Estimates, from a fitted model

# ML-estimated mean atomic volume [Å³]; ML-estimated shear modulus [GPa]; ML-estimated Debye temperature Θ_D [K]; ML-estimated bulk modulus [GPa]; ML-estimated thermal conductivity [W/m·K]
BiAs2AuF12: 15.67 9 170 21.1 0.69
Na3Ga2SbO6: 14.16 26 350 56 2.34
C6H8OCsBr3: 14.77 3.7 160 9.1 1.17
BaYbSc2Ge2N5O2: 13.51 75 460 136 4.24
TcOI4: 33.4 7.6 110 13.2 0.94
Sm2Sb5F21 (space group P41212, #92): 15.84 16 240 30.7 0.75
La0.9Ca0.1: 37.9 14 140 25.8 7.9
Yb5Al17Fe4Ge6: 17.29 57 380 97 5.6
Cs3NiCl0.5F6.5 (space group P4/mbm, #127): 20.7 11 180 25.5 0.69
EuAl4CdSi2: 20.4 35 320 67 10.2
Sc2FeCs2F: 32.8 11 160 21.6 1.22
LaAg3: 22.1 20 180 65 22.4
TeMo3S7I6: 30.6 8 150 15.0 1.02
Sr2AlCrO5: 12.95 72 490 133 3.33
RuCu2: 12.45 71 380 185 53
Nd2SiPd3: 19.51 35 230 102 13.2
SiAl6: 16.43 28 410 81 114
Na2Gd2MgSn4O12F2: 12.60 65 440 136 1.99
Ag5Cs4FO: 30.5 9 120 21.5 0.52
MoPd5: 14.63 70 310 212 19.6
CdGa3SiBO9: 11.05 57 490 139 2.92
AlCuAs7Se7Br: 26.8 12 180 21.7 0.81
RbGe0.5Si0.5S: 29.9 11 200 20.4 0.78
MgCeHg: 26.4 21 180 49.2 10.5
NaAl: 22.8 16 330 32.5 12.5
Y1.88Ho0.12Au5F21 (space group P41212): 15.25 12 180 23.9 1.12
Al2.01H0.43SiO3.99F2.01: 9.46 100 780 142 7.4
PbFeV2O8: 13.67 36 350 71 2.06
ErHSeO5: 11.91 36 360 78 1.86
Tl2Mn3V2O8(OH)2: 13.43 26 300 56 1.49
GdH5Se2O8: 11.51 18 300 37.6 1.27
Ni0.95Zn0.05F3: 11.23 35 380 36.3 3.47